| Formula | Symmetry | Case | Functional | Remark | Result |
|---|---|---|---|---|---|
| Cr3Zr on amorphous Al2O3 | - | - | ML-r²SCAN | a learned potential made the glass | work of adhesion W_ad for rigid separation 2.98 J/m^2 |
| Sc2MnAl3 | P63/mmc, No. 194 | - | ML-r²SCAN | - | modulus of rigidity (G) 76 GPa |
| RbGdCdTe3 | Cmcm, No. 63 | (010) surface | ML-r²SCAN+rVV10 | - | E_surf 0.29 J/m^2 |
| Zn23Pt17 | Pbca, No. 61 | (010) surface | ML-RPBE | - | CO adsorption energy (RPBE) -0.87 eV |
| BaPb3O4 | P-62c, No. 190 | - | ML-r²SCAN+rVV10 | - | estimated band-gap energy 2.36 eV |
| amorphous Se-Ge-Si (30 at.% Ge and 19 at.% Si, balance Se) | - | - | ML-r²SCAN+rVV10 | a learned potential made the glass | E-modulus 26.7 GPa |
| bilayer MgCl2 | - | - | ML-r²SCAN+rVV10 | this method failed a lab check | reversible work of separation per unit interface area 0.168 J/m^2 |
| iron(III) oxide-hydroxide | Pnma, No. 62 | (010) surface | ML-r²SCAN+rVV10 | - | ionization potential 5.61 eV |
| Cs3K3LuBiF12 | P-421m, No. 113 | (101) surface | ML-r²SCAN | - | ionization potential 5.51 eV |
| LaSiAs3 | Pbca, No. 61 | (010) surface | an ML model of the study of adsorption in HSE06+D4 (starting from r²SCAN's structures) | - | HCOO adsorption energy (HSE06+D4) -2.27 eV |
| Th3ZrP4H3F | P21, No. 4 | - | ML-r²SCAN+rVV10 | - | bulk modulus 107 GPa |
| Ag5TiAs3 | C2/c | - | ML-HSE06 | - | estimated band-gap energy 0.05 eV |